TiO(SeO3) (space group Pc) | ML-r²SCAN+rVV10 | effective mass of holes: 2.36 mₑ
MnV(Ta₂O₇)₂ (space group P1, no. 1) | ML-r²SCAN+U (remark: without LO-TO splitting) | highest optical phonon frequency at Γ: 964 cm⁻¹
Sc₄PtPd₂Al (space group R-3m, no. 166) | ML-r2SCAN meta-GGA | bulk modulus B0: 116 GPa
KLiPrZn₃AsO₈(11-1) surface (space group P2/c, no. 13) | ML-r2SCAN meta-GGA | surface formation energy: 0.83 J/m²
AgBiS₂(101) surface (space group C2/c, no. 15) | ML-r²SCAN+rVV10 | ionization potential: 4.92 eV
ScRu in contact with a-ZrO₂ | ML-r2SCAN meta-GGA (remark: a learned potential made the glass; this method failed a lab check) | effective workfunction Φ_eff: 3.71 eV
OsPt₁₅Hf₈As₈ (space group C2, no. 5) | ML-r²SCAN+rVV10 | predicted band-gap energy: 0.00 eV
AlTa₃N₆ (space group C2/m, no. 12) | ML-r²SCAN and r²SCAN+rVV10 | static dielectric constant ε0: 47.5
Al₇Zn₅Si₅O₂₀ (space group P4/mmm, no. 123) | ML-HSE06 hybrid DFT | predicted band-gap energy: 0.00 eV
Al5As2O10F (space group C2/m) | ML-r2SCAN meta-GGA | effective mass of holes: 4.7 mₑ
LuGaO₃ (space group Pnma, no. 62), migration of the Lu vacancy, ion charge: 3, path: the easiest | ML-r²SCAN on a learned potential's paths | migration energy: 3.46 eV
NiHf₂O₅ (space group Cc, no. 9) | ML-r²SCAN+U and HSE06 | static dielectric constant ε0: 16.8
gold(111) deposited on lanthanum indate (001) | ML-r²SCAN+rVV10 (remark: this method failed a lab check) | ideal work of separation (W_sep): 0.97 J/m²
Cd₂ZnSe₃ (space group Imm2, no. 44), migration of the Cd vacancy, ion charge: 1, path: the easiest | ML-HSE06 on a learned potential's paths | migration energy: 0.95 eV
Ag₂Cr₂O₇(001) surface (space group P-1, no. 2), from the bulk band edges | ML-r2SCAN meta-GGA | ionization potential: 7.04 eV
Sc2GaN3 (space group Pnma), (001) surface | ML-r2SCAN meta-GGA | ionization potential: 4.46 eV
Ag3SiIr (space group I4mm), (001) surface | ML-r2SCAN meta-GGA | surface formation energy: 0.90 J/m²
CrO₃ (space group Ama2, no. 40), Cl on the O site (ClO) | ML-HSE06 hybrid DFT (remark: further charges may be stable) | donor level (+1/0) above Ev: 1.46 eV
a-Ag₁₄Te₇₂S₁₄ | ML-r²SCAN with HSE06's shift (remark: a learned potential made the glass; this method failed a lab check) | predicted E_Tauc: 0.37 eV
Pm-3m FeCo(110) on P-3m1 ZrSe2(0001) | ML-r²SCAN+rVV10 with HSE06 band edges (remark: this method failed a lab check) | ΦBn: 0.15 eV
La₃Ge₂ (space group P4/mbm, no. 127) | ML-r2SCAN meta-GGA | Drude plasma frequency: 2.04 eV
Al₈Si₃H₂O₁₉ (space group I4₁md, no. 109) | ML-PBE0 | high-frequency dielectric constant ε∞: 2.63
Ni2PdSe6 (space group C2/m) | ML-r²SCAN+rVV10 | E_f: -0.32 eV per atom
CaCN₂ (space group Immm, no. 71) | ML-r²SCANh (remark: without LO-TO splitting) | highest optical phonon frequency at Γ: 2132 cm⁻¹